Estimates, from a fitted model

For each compound: ML-estimated formation enthalpy [eV atom⁻¹]; ML-estimated linear thermal expansion coefficient [10⁻⁶/K]; ML-estimated shear modulus G [GPa]; ML-estimated thermal conductivity [W/(m K)]
gadolinium antimonide (GdSb<sub>4</sub>): -0.52 14 24.6 8.3
titanium germanide (TiGe) (Pnma): -0.68 11 76 7.2
silver gallium telluride (AgGa<sub>5</sub>Te<sub>8</sub>): -0.42 10 18.7 1.54
Mg<sub>2</sub>BaB<sub>2</sub>N<sub>4</sub>: -1.15 10 41.2 3.27
Co3P2: -0.54 11 89 7.8
zinc phosphide (Zn<sub>3</sub>P): -0.16 16 37.2 4.18
CeMg2Mn2Si4: -0.46 14 66 2.70
Na<sub>2</sub>SiS<sub>3</sub>: -1.23 23 12.8 1.56
VH<sub>2</sub>P: -0.33 14 58 14.3
O<sub>5</sub>Si<sub>3</sub>: -2.95 10 31.6 10.2
iron mercury iodide (FeHg<sub>3</sub>I<sub>9</sub>): -0.33 24 6.5 0.55
Li<sub>8</sub>GeTe<sub>6</sub>: -0.92 24 11.4 1.43
potassium calcium hydride (KCaH<sub>3</sub>): -0.49 22 20.0 5.5
sodium indium selenide (Na<sub>3</sub>InSe<sub>4</sub>): -0.97 27 12.0 0.94
Ba-Sc compound Ba<sub>2</sub>Sc: 0.06 19 7.5 4.02
Ho-Pt-Al compound HoPt<sub>4</sub>Al<sub>8</sub>: -0.91 11 64 21.7
HfAlPt2: -1.14 10 54 16.8
Ba2C: -0.02 15 8.7 1.54
RbBrF<sub>2</sub>: -1.82 44 8.1 0.77
Sn<sub>3</sub>As<sub>2</sub>S<sub>11</sub>: -0.32 15 11.7 1.71
IrC<sub>2</sub>O<sub>6</sub>: -1.12 17 23.7 7.3
TiY<sub>3</sub>Cl<sub>3</sub>O<sub>5</sub>: -3.42 12 41.8 2.22
potassium erbium chloride (KErCl<sub>4</sub>): -2.51 26 8.5 1.27
sodium gallium hydride (Na<sub>3</sub>GaH<sub>6</sub>): -0.18 33 13.0 2.27
CaMn5: -0.03 21 45.5 5.5
WSn<sub>2</sub>C<sub>2</sub>O<sub>11</sub>: -1.76 9 34.8 3.20
Na3GaSb2: -0.43 26 11.9 1.31
Ga-Sn compound Ga<sub>0.98</sub>Sn<sub>0.02</sub>: -0.05 20 28.8 41.3
Sr2SmSbO6: -2.99 8 69 2.37
AsCl<sub>3</sub>O: -0.81 29 5.7 1.15
sodium potassium iron oxide (Na<sub>0.2</sub>K<sub>0.8</sub>FeO<sub>2.06</sub>): -1.81 15 25.4 3.56
LiNdF4: -4.04 14 34.2 4.09